ML estimates

| Formula | Space group | System | Functional | Remark | Result |
|---|---|---|---|---|---|
| glassy GeSbTeSe (atomic ratio Ge:Sb:Te:Se = 39:8:39:14) | - | - | ML-r²SCAN+rVV10 | a learned potential made the glass | elastic modulus 26.3 GPa |
| monolayer MoS2 on HfSiS | - | - | ML-r²SCAN+rVV10 | - | unrelaxed work of adhesion 0.30 J/m2 |
| Co$_{3}$WZr$_{2}$ | R$\bar{3}$m | - | ML-r2SCAN | - | predicted bandgap energy 0.00 eV |
| IrSb$_{2}$ | P2$_{1}$/c | Sb-site vacancy (VSb) | ML-r²SCAN with HSE06 band edges | further charges may be stable | (0/−) acceptor level above the valence band 0.33 eV |
| Co$_{5}$Cu$_{3}$La$_{2}$ | P31m | - | ML-r2SCAN | - | predicted bandgap energy 0.00 eV |
| Be3Si2O7 | R32 | - | ML-PBE0 | - | static relative permittivity 4.73 |
| SrSnO3/Ca0.5Pb0.5Hf0.5Ti0.5O3 on NaTa0.75Sb0.25O3(001) | - | - | an ML model of a dielectric-dependent hybrid with spin–orbit coupling | this method failed a lab check | conduction-band offset (Ca$_{0.5}$Pb$_{0.5}$Hf$_{0.5}$Ti$_{0.5}$O$_{3}$ minus SrSnO$_{3}$) 0.44 eV |
| PdS$_{2}$ monolayer contacted by NiSi$_{2}$(110) | - | - | ML-r²SCAN+rVV10 | - | unrelaxed work of adhesion 0.71 J/m2 |
| Ca$_{3}$F$_{2}$O$_{12}$Ta$_{4}$ | R$\bar{3}$m | - | ML-HSE06 | - | clamped-ion dielectric permittivity ε(∞) 3.85 |
| InP/In$_{0.1875}$Ga$_{0.8125}$As$_{0.375}$Sb$_{0.625}$, pseudomorphic on GaAs(110) | - | - | ML-HSE06 with spin–orbit coupling | this method failed a lab check | conduction-band offset (In$_{0.1875}$Ga$_{0.8125}$As$_{0.375}$Sb$_{0.625}$ minus InP) 0.06 eV |
| Ca$_{3}$GaPt$_{8}$ | R3m | - | ML-r2SCAN | - | enthalpy of formation -0.85 eV atom⁻¹ |
| K2Rb2ZnCl6 | Pca21 | - | ML-r²SCAN+rVV10 | - | bulk modulus K 16.9 GPa |
| K$_{2}$Te(111) covered by B$_{13}$C$_{2}$(01$\bar{1}$5) | - | - | ML-r²SCAN+rVV10 with HSE06 band edges | this method failed a lab check | n-SBH 0.75 eV |
| amorphous Sb37La15Te48 | - | - | ML-r²SCAN+rVV10 | a learned potential made the glass | elastic modulus 26.4 GPa |
| F$_{7}$Rb$_{2}$S | C2/c | - | ML-r2SCAN | - | m$_{e}$* 23.8 m₀ |
| LaOCl(001) (matlockite structure) with a CuPd(110) overlayer | - | - | ML-r²SCAN+rVV10 with HSE06 band edges | - | n-SBH 1.97 eV |